Surrogate-model predictions

Si, bismuth on a lattice site neighboring interstitial potassium
functional: ML-predicted HSE06
remark: shallow levels aren't counted
transition level (+2/0) above E_v: 0.91 eV